Predictions of a model fitted to DFT for known or invented materials:

| Compound | Functional | Electron barrier height [eV] |
|---|---|---|
| Au (111)/CeO2 (110) | ML-r2SCAN+rVV10 with HSE06 band edges | 1.52 |
| Li(110) on ZrO2-ended BaZrO3(001) (cubic perovskite structure) | ML-r2SCAN+rVV10 with HSE06 band edges | 0.18 |